Learned estimates of DFT results for materials that may not exist (not first-principles results).

film of rhombohedral RbLuO2(10-11) on kesterite Cu2ZnSnS4(100)
functional: ML-r2SCAN+rVV10 with HSE06 band edges
VBM of RbLuO2 relative to Cu2ZnSnS4: -1.15 eV

film of C-type Lu2O3(110) on tetragonal BaCu2O2(001)
functional: ML-r2SCAN+rVV10 with HSE06 band edges
VBM of Lu2O3 relative to BaCu2O2: -1.55 eV

film of tetragonal HgCdTe2(100) [zincblende (110)] on tetragonal ZrO2(101)
functional: ML-r2SCAN+rVV10 with HSE06 band edges
VBM of HgCdTe2 relative to ZrO2: 3.25 eV

film of tetragonal BaWO4(001) on cubic RbGeI3(110)
functional: ML-r2SCAN+rVV10 with HSE06 band edges
VBM of BaWO4 relative to RbGeI3: -3.31 eV

film of cubic SiGe(110) on cubic SnTe(110)
functional: ML-r2SCAN+rVV10 with HSE06 band edges
VBM of SiGe relative to SnTe: -0.28 eV

Fm-3m ZrO2(110) on I4/mmm Sr2ZnN2(001)
functional: ML-r2SCAN+rVV10 with HSE06 band edges
VBM of ZrO2 relative to Sr2ZnN2: -2.36 eV

Ibam Ba2ZnAs2(010) on Aea2 Si2CN4(100)
functional: ML-r2SCAN+rVV10 with HSE06 band edges
VBM of Ba2ZnAs2 relative to Si2CN4: 2.56 eV

I41/a NbO2(101) on I41/a BaMoO4(101)
functional: ML-r2SCAN+rVV10 with HSE06 band edges
VBM of NbO2 relative to BaMoO4: 3.87 eV

film of tetragonal KN3(112) on monoclinic Nb2O5(100)
functional: ML-r2SCAN+rVV10 with HSE06 band edges
VBM of KN3 relative to Nb2O5: 1.38 eV

film of orthorhombic Ag2GeS3(010) on loellingite FeAs2(010)
functional: ML-r2SCAN+rVV10 with HSE06 band edges
VBM of Ag2GeS3 relative to FeAs2: 0.03 eV

R3m RbIO3(11-20) on Fddd BaAu2P4(001)
functional: ML-r2SCAN+rVV10 with HSE06 band edges
VBM of RbIO3 relative to BaAu2P4: -2.51 eV

film of orthorhombic Ca3VN3(010) on tetragonal Ba4Sb2O(001)
functional: ML-r2SCAN+rVV10 with HSE06 band edges
VBM of Ca3VN3 relative to Ba4Sb2O: -0.54 eV